{"compound": "CH7N9", "space_group": "#14", "method": "ML-r2SCAN+rVV10 shifted to the HSE06 gap", "refractive index extrapolated to infinite wavelength": 1.65}
{"compound": "Ni3 O6 Tm2", "space_group": "#58", "method": "ML-r2SCAN+U", "phonon free energy at 298 K [meV/atom]": 30}